A fitted model's guesses (not first-principles results).

[ML-r²SCAN] RuSiSe [P21/c], (110) surface: E_vac − E_VBM = 5.1 eV
[ML-r2SCAN+rVV10 with HSE06 band edges] CdS (11-20) (P6_3mc)/AlN (10-10) (P6_3mc) stack: valence-band offset (CdS minus AlN) = 0.8 eV